Crystal	Symmetry	Functional	CBM effective mass [m_0]
FrRb₃Au₄	R-3m	ML-r2SCAN	0.252
C₁₈H₁₆S₂	Pbcn	ML-r²SCAN+rVV10	3.5
Rb₄Th₂Hg₄O₉	C2/m	ML-r2SCAN	0.98
Rb2K2SnBi2	R-3m	ML-r²SCAN+rVV10	0.151
ZnMn₃O₇	R-3	ML-r²SCAN+U	1.85
Sr₂AmZrO₆	P4₂/mbc	ML-r2SCAN	7.8
MgAl₂SiC₃	Pmmn	ML-r2SCAN	0.43
Cd₃MnCl₈	R-3m	ML-r²SCAN+U+rVV10	0.41
BiLaO₃	Pnma	ML-r2SCAN	1.22
NaCoHfS₃	P2₁/m	ML-r2SCAN	0.81
Sc2FeCu4SiRh2O12	R3m	ML-r²SCAN+U	9.5
Ba₆Sc₂Al₄O₁₅	P2	ML-r2SCAN	0.71
AgPO(SeO₃)₂	Cmcm	ML-r²SCAN+rVV10	1.64
double perovskite La₂ZnTiO₆	-	ML-r²SCAN+rVV10	3.5
CsAgSnSe₃	Cmcm	ML-r²SCAN+rVV10	0.221
CsCaUBr6	P-31c	ML-r²SCAN+U	8.0
Be2GeO4	P4mm	ML-r2SCAN	0.45
SrAg₂SiSe₄	I222	ML-r2SCAN	0.229
ZnCd₂C₆S₁₂	P4mm	ML-r²SCAN+rVV10	2.29
ordered HeCs₁.₅Rb₀.₅SbPd	Pm	ML-r²SCAN+rVV10	0.81
KAgNaCl6	C2	ML-r²SCAN+U+rVV10	17.2
Cu₂MgTiO₄	P2/m	ML-r²SCAN+U	1.20
Ac₇CoBr₁₂	P1	ML-r²SCAN+rVV10	4.6
TiRhAs	F-43m	ML-r2SCAN	0.98